| compound | functional | n-type SBH [eV] |
|---|---|---|
| nickel(001)–lead fluoride (111) interface | ML-r²SCAN+rVV10 with HSE06 band edges | 2.37 |
| CuZn(110)–Ca-ended calcium zirconate (010) interface | ML-r²SCAN+rVV10 with HSE06 band edges | 2.11 |
| lanthanum(111)–brookite-type titanium dioxide (110) interface | ML-r²SCAN+rVV10 with HSE06 band edges | 0.27 |
| rhenium(0001)–α-cristobalite-type silica(001) interface | ML-r²SCAN+rVV10 with HSE06 band edges | 3.37 |
| platinum(001)–tin dioxide (110) interface | ML-r²SCAN+rVV10 with HSE06 band edges | 0.23 |
| osmium(0001)–lead fluoride (111) interface | ML-r²SCAN+rVV10 with HSE06 band edges | 2.59 |
| platinum(001)–potassium chloride (110) interface | ML-r²SCAN+rVV10 with HSE06 band edges | 3.17 |
| Be(0001) on AlF3(11−20) (rhombohedral trifluoride structure) | ML-r²SCAN+rVV10 with HSE06 band edges | 2.55 |
| copper(001)–lanthanum gallate (100) interface | ML-r²SCAN+rVV10 with HSE06 band edges | 1.97 |
| indium(101)–lead tungstate (101) interface | ML-r²SCAN+rVV10 with HSE06 band edges | 1.56 |
| Cu(111) on CuAlO2(01−12) (delafossite structure) | ML-r²SCAN+rVV10 with HSE06 band edges | 1.69 |
| CuAu(101) on YVO4(100) (zircon structure) | ML-r²SCAN+rVV10 with HSE06 band edges | 0.49 |
| titanium aluminide (101)–4H-type silicon carbide (10$\bar{1}$0) interface | ML-r²SCAN+rVV10 with HSE06 band edges | 1.42 |
| nickel monoaluminide (110)–zinc oxide (10$\bar{1}$0) interface | ML-r²SCAN+rVV10 with HSE06 band edges | -0.05 |
| Li(110) on CaTiO3(001) (orthorhombic perovskite structure) | ML-r²SCAN+rVV10 with HSE06 band edges | -0.08 |
| Ni(111) on In2O3(01−12) (corundum structure) | ML-r²SCAN+rVV10 with HSE06 band edges | -0.10 |
| Re(0001) on CaTiO3(001) (orthorhombic perovskite structure) | ML-r²SCAN+rVV10 with HSE06 band edges | 0.17 |
| molybdenum(110)–scandium phosphate (100) interface | ML-r²SCAN+rVV10 with HSE06 band edges | 1.97 |
| iridium(111)–corundum-type gallium oxide (01$\bar{1}$2) interface | ML-r²SCAN+rVV10 with HSE06 band edges | 1.70 |
| lithium(110)–lithium phosphate (110) interface | ML-r²SCAN+rVV10 with HSE06 band edges | 2.48 |
| Rh(111) on Ta2O5(111) (B-type pentoxide structure) | ML-r²SCAN+rVV10 with HSE06 band edges | 1.47 |
| cobalt(0001)–K-ended potassium magnesium fluoride (001) interface | ML-r²SCAN+rVV10 with HSE06 band edges | 5.70 |
| silver(001)–Al$_{2}$SiO$_{5}$(101) interface | ML-r²SCAN+rVV10 with HSE06 band edges | 2.66 |
| copper(111)–rutile-type titanium dioxide (110) interface | ML-r²SCAN+rVV10 with HSE06 band edges | 0.49 |